Estimates, from a fitted model

# ML-estimated band gap [electron-volts]; ML-estimated volume per atom [Å³/atom]
S0.67Se0.33: 2.21 26
CdAs2Cu2S6: 1.66 21
Cs2Ag2GeTe4: 1.29 36
SrSbO2Cl (space group I4/mmm, tetragonal): 3.60 19.0
aluminium monoxide: 3.61 12.2
BeP: 1.26 13.0
CdRb2S8Si3: 3.67 26
In2S1.2Te1.8 (space group R-3m): 1.30 30